In2FeWO6 (P1)
functional: ML-r2SCAN+U
mean sound speed: 3.04 km/s

B8H24FeZn2Se10Sn4 (I-4)
functional: ML-r2SCAN+rVV10
hole density of states mass: 6.5 m_e

amorphous Sb13Mg6Se62Te19
functional: ML-r2SCAN+rVV10
remark: a learned potential made the glass
mean coordination: 2.5

SrCaAc2Y2O8 (P4_1)
functional: ML-DFT-r2SCAN
electron mass (along c): 0.57 m_e

FeNi12OsGa2 (P4/mmm)
functional: ML-DFT-r2SCAN
size of the spin polarisation at Fermi level: 42.3 %

Cd4OF6 (P63mc)
functional: ML-r2SCAN shifted to the HSE06 gap
direct absorption at 589 nm: 0.0 per μm

BaSr4Ca11O16 (I4/mmm)
functional: ML-r2SCAN+SOC
valence spin splitting: 0.00 meV

SrPt2Al2 (P21/c), neutral Sr vacancy, Sr-rich
functional: ML-DFT-r2SCAN
unrelaxed formation energy: 3.43 eV

BaIr2Zn3 (C222)
functional: ML-DFT-r2SCAN
interband ε2 (0.75 eV): 39.5

ZrNi5Ga4 (P4/mmm)
functional: ML-DFT-r2SCAN
plasmonic quality −ε1/ε2 at 633 nm: 0.14

Zr2Ni2GeSi (Pmc21)
functional: ML-DFT-r2SCAN
largest atomic moment: 0.188 μB

In3VO7 (Cmcm)
functional: ML-r2SCAN+U shifted to the HSE06 gap
onset of direct absorption at 1 per μm: 2.97 eV

Cu10Hf3O16 (C2/c), at 300 K
functional: ML-r2SCAN+U
median speed (heat carriers): 2.48 km/s

PtAu2Bi4 (Cmmm)
functional: ML-DFT-r2SCAN
interband ε2 (0.5 eV): 66

ZnGaAlTe3S (P1)
functional: ML-r2SCAN+rVV10
gap slope with pressure: -35 meV/GPa

Mn2Mo(SrO3)3 (C2/c)
functional: ML-DFT-HSE06
magnetisation: 0.485 T

Mn2Ni8Ta (C2/m)
functional: ML-DFT-r2SCAN
volume: 11.6 Å³/atom

YNi5Si2 (Immm)
functional: ML-DFT-r2SCAN
absorption of a small sphere in water (700 to 1350 nm): 4.41 μm²/μm³

B22P4S3 (C2/m)
functional: ML-DFT-HSE06
estimated band gap with spin-orbit coupling: 3.03 eV

WN(10-10)/NbRuSb(110) Schottky contact
functional: ML-r2SCAN+rVV10 with HSE06 band edges
remark: this method failed a lab check
hole barrier: 0.68 eV

Sr4RhSn (C2/c)
functional: ML-DFT-r2SCAN
resistivity times mean free path: 48.7 ×10⁻¹⁶ Ω m²

hexagonal Co(0001) with a Pt(100) overlayer, lattice match 2
functional: ML-r2SCAN+rVV10
contact potential: 0.73 eV

Sn3AgSe2 (P4mm)
functional: ML-r2SCAN+rVV10
colour CIELAB (L*): 81.6

CsClO2 (Ama2)
functional: ML-DFT-HSE06
estimated band gap with spin-orbit coupling: 4.91 eV